# Approximate values from a learned model for real and hypothetical materials

When amorphous As–Sb–Se–S (21 at.% As, 11 at.% Sb, 52 at.% Se and 16 at.% S) is calculated with ML-r2SCAN meta-GGA (remark: a learned potential made the glass), the dielectric constant κ (static) is 13.5.
When Sb2SiTi5 (space group #140) is calculated with ML-r²SCAN, quasi-harmonic to first order, the mean linear thermal expansion coefficient at 300 K from r2SCAN is 9.5 ppm/°C.
When Ba2SnTe4 (space group P21/m) is calculated with ML-HSE06 hybrid DFT, the estimated E_gap is 1.04 eV.
When amorphous Mo81Lu19 oxide is calculated with ML-r2SCAN meta-GGA (remark: a learned potential made the glass), the dielectric constant κ (static) is 11.8.
When NaBeTaO4 (space group I-4) is calculated with ML-HSE06 hybrid DFT, the estimated E_gap is 6.68 eV.
When Pmmn Cu3Sn(100) on I-42d ZnGeAs2(110) is calculated with ML-r²SCAN+rVV10 with HSE06 band edges (remark: this method failed a lab check), the electron injection barrier is 0.50 eV.
When Te on Bi's site in Ca3BiN (space group Pm-3m) is calculated with ML-HSE06 hybrid DFT (remark: further charges may be stable), the charge-state transition level (+/0) referenced to the VBM is 1.02 eV.
When the (211) surface of Mo is calculated with ML-r2SCAN meta-GGA, the E_vac − EF is 4.03 eV.
When a neutral C vacancy (V(C)) in AuCFeY2 (space group #123) (C-rich chemical potentials) is calculated with ML-r2SCAN meta-GGA, the E_form is 1.79 eV.
We ran ML-r²SCAN with HSE06 band edges on NbC on Si(110), with segregated Pt (remark: this method failed a lab check) and found that its electron injection barrier is 0.51 eV.
We ran ML-r²SCAN+U on Co2KMnO12P3 (space group #15) and found that its formation enthalpy is -2.23 eV atom⁻¹.
When the interface of AlGaAs (Al fraction 0.875) with Al0.5625Ga0.4375As0.9375P0.0625, strained to In0.25Ga0.75As (110) is calculated with ML-HSE06+SOC (remark: this method failed a lab check), the CBO (Al0.5625Ga0.4375As0.9375P0.0625 − Al0.875Ga0.125As) is 0.03 eV.
When A-site-ordered perovskite Al4Mn3O12Y is calculated with ML-r²SCAN+U, the hole mass is 3.9 mₑ.
When Cu2F20In3NRbSc3 (space group #2) is calculated with ML-HSE06 hybrid DFT, the estimated E_gap is 3.96 eV.
We ran an ML model of a dielectric-dependent hybrid+SOC on the interface of calcium stannate with LaAl0.25Sc0.75O3, strained to SrZr0.5Ti0.5O3 (001) (remark: this method failed a lab check) and found that its CBO (LaAl0.25Sc0.75O3 − CaSnO3) is 2.35 eV.
We ran ML-HSE06 hybrid DFT on Zn7CoSe8 (space group F-43m) and found that its estimated E_gap is 2.57 eV.
We ran ML-r2SCAN meta-GGA on K2(HF)4(HF2)F (space group P21/c) and found that its CBM effective mass is 0.60 mₑ.
We ran ML-r²SCAN+rVV10 on Er8Sn3GeS20 (space group Pbcn) (temperature: 300) and found that its Tr(κL)/3 of the isotopically pure material at 300 K (BTE, r2SCAN functional) is 1.31 W/(m K).
We ran ML-r²SCAN with hybrid band edges on a film of a-Sc2Ge2O7 on single-layer molybdenum disulfide (remark: a learned potential made the glass; this method failed a lab check) and found that its CBO (Sc2Ge2O7 − MoS2) is 1.60 eV.
We ran ML-r²SCAN+rVV10 on Cl18Cs4Fr2Sc3Tl3 (space group #2) and found that its CBM effective mass is 5.9 mₑ.
We ran ML-r2SCAN meta-GGA on AlGa8Pt3W4 (space group P-42m) and found that its K0 is 185 GPa.
When I4/mmm In(110) on R3c LiTaO3(11-20) is calculated with ML-r²SCAN+rVV10 with HSE06 band edges (remark: this method failed a lab check), the electron injection barrier is 0.79 eV.
We ran ML-r2SCAN meta-GGA on a neutral Fe vacancy in Fe5Pd5Pt2 (space group C2/m) (Fe-rich) and found that its E_form is 1.32 eV.
We ran ML-r²SCAN+rVV10 with HSE06 band edges on the lead (100)–single-layer MoSi2N4 interface (remark: this method failed a lab check) and found that its electron injection barrier is 0.20 eV.
We ran ML-r²SCAN, quasi-harmonic to first order on Al3Cu2Mn2 (space group #65) and found that its mean linear thermal expansion coefficient at 300 K from r2SCAN is 14.7 ppm/°C.
We ran ML-r2SCAN meta-GGA on Al2FeTi2 (space group #127) and found that its ωp is 2.12 eV.
We ran ML-r2SCAN meta-GGA on the (001) surface of ThCu6Al6 (space group Immm) and found that its E_vac − EF is 4.13 eV.
We ran an ML model of a dielectric-dependent hybrid+SOC on LaAl0.25Y0.75O3/La0.5Bi0.5InO3 on KTaO3(001) (remark: this method failed a lab check) and found that its CBO (La0.5Bi0.5InO3 − LaAl0.25Y0.75O3) is -1.91 eV.
When amorphous Ge–B–Te–S (5 at.% Ge, 20 at.% B, 36 at.% Te and 39 at.% S) is calculated with ML-r²SCAN+rVV10 (remark: a learned potential made the glass), the gravimetric density is 3.74 g/cm^3.
We ran ML-r²SCAN+rVV10 with HSE06 band edges on the cobalt (0001)–single-layer phosphorene interface (remark: this method failed a lab check) and found that its electron injection barrier is 0.57 eV.
We ran ML-r2SCAN meta-GGA on Ga2HfNi3 (space group #194) and found that its ωp is 4.14 eV.
We ran ML-r²SCAN+rVV10 on orthorhombic YGe3 (010) on monoclinic CuAl (001) (remark: this method failed a lab check) and found that its work of separation is 2.81 J/m^2.